Rough figures, taken from calculations and perturbed at random.

For the transition level above valence band (-1/-3) of a pair made of substitutional Mg on the Si site and substitutional O on the N site (Mg_{Si}–O_{N}) in β-Si3N4 (remark: the host may rearrange around Mg_Si–O_N(-3)), approximate hybrid DFT (HSE06) yields about 5.51 eV.
The transition level above valence band (+1/0) that approximate DFT (r2SCAN) assigns to a pair made of a C interstitial and a C interstitial (C_{i}–C_{i}) in 4H-SiC is 0.46 eV.
Approximate DFT (r2SCAN) puts the binding energy (positive if they attract) (C_O(+4) + Hf_Zr(0) → C_O–Hf_Zr(+4)) for C on O's site next to Hf on Zr's site in monoclinic ZrO2 (P21/c) (remark: the host may rearrange around C_O(+4)) at -0.04 eV.
With the approximate PBE0 functional, the binding energy (positive if they attract) (v_Hf(0) + H_i(+1) → v_Hf–H_i(+1)) for a vacancy of Hf next to interstitial H in HfO2 (Pca21) (remark: the host may rearrange around v_Hf–H_i(+1); v_Hf(0) can rearrange into a lower defect; the host may rearrange around v_Hf(0); v_Hf can rearrange into a lower defect) works out to about 2.11 eV.
The approximate hybrid DFT (HSE06) binding energy (positive if they attract) (between neutral defects) for F on O's site next to interstitial H in rutile GeO2 (P42/mnm) is 0.03 eV.
For the binding energy (positive if they attract) (between neutral defects) for a pair made of substitutional Ca on the La site and substitutional Si on the Al site (Ca_{La}–Si_{Al}) in rhombohedral LaAlO3, the approximate hybrid DFT (HSE06) value is about 5.53 eV.
The approximate DFT (r2SCAN) segregation energy (from the interior of Si) for Ga substituting for Ge or Si at the Si/Si0.75Ge0.25(001) interface (1.66×10¹⁴ cm⁻²) (remark: the alloy is an ordered stand-in) is -0.2 eV.
Property: migration barrier (within the (0 0 1) plane); system: diffusion of interstitial Si in BeO (No. 186, wurtzite, net charge +4) (remark: In r2SCAN another form that isn't compact lies up to 0.5 eV below the one that the barrier counts from); approximate hybrid DFT (HSE06) value: about 2.4 eV.
The energy relative to the main interface site (in place of Ga, in the interior of In0.5Ga0.5As) obtained with approximate DFT (r2SCAN) for Cd incorporated on Ga or In sites at the In0.5Ga0.5As/InP(001) heterojunction interface (1.43×10¹⁴ cm⁻²) is -0.14 eV.
Method: approximate r2SCAN+rVV10 with HSE06 band edges; property: conduction offset (film less substrate); structure: Rh2O3(100) [Pbcn] deposited on PbSb2O6(10-12) [P-31m]; value: -0.36 eV.
As for substitutional Sb on the N site at the AlN/GaN(0001) interface (2.85×10¹⁴ cm⁻²), the segregation energy (from the interior of AlN) with approximate hybrid DFT (HSE06) comes out at -1.81 eV.
System: a pair made of substitutional Al on the Zr site and substitutional La on the Hf site (Al_{Zr}–La_{Hf}) in HfZrO4 (No. 7, alloy in an ordered configuration) (remark: the host may rearrange around Al_Zr–La_Hf(0)); functional: approximate hybrid DFT (HSE06); metastable transition level below conduction band (0/-1): 3.93 eV.
Approximate hybrid DFT (HSE06) predicts the transition level above valence band (-2/-3) for Ti on Hf's site next to a vacancy of O in HfSiO4 (I41/amd) (remark: some electrons of Ti_Hf–v_O(-3) may be the host's own) to be about 6.93 eV.
What does approximate PBE0 give for the binding energy (positive if they attract) (Hf_Si(0) + Mg_Si(0) → Hf_Si–Mg_Si(0)) of a pair made of substitutional Hf on the Si site and substitutional Mg on the Si site (Hf_{Si}–Mg_{Si}) in quartz (SiO2) (No. 154) (remark: the host may rearrange around Hf_Si–Mg_Si(0); the host may rearrange around Mg_Si(0))? about 1.8 eV.
The approximate r2SCAN+rVV10 with HSE06 band edges number for the valence offset (film less substrate) of CaSb2O6(10-12) [P-31m] deposited on ZnGa2S4(100) [I-4] is -2.38 eV.
For the transition level above valence band (0/-1) for Ca on Ga's site in beta-Ga2O3 (C2/m), the approximate hybrid DFT (HSE06) value is 1.18 eV.
The value we adopt for the approximate r2SCAN (Ansatz, on VASP's structure, k points: 4) shift of the electron barrier of sample 13 of Si0.5Ge0.5 contacted by amorphous Ti0.50(Si,Ge)0.50 with the Si atom at site 1 of plane 1 (adjacent to 2 Ge and 2 Si) replaced by Ga is -0.1 eV.
The binding energy (positive if they attract) (v_B(0) + H_i(0) → v_B–H_i(0)) that approximate DFT (r2SCAN) assigns to a vacancy of B next to interstitial H in cubic BAs (F-43m) is about 2.26 eV.
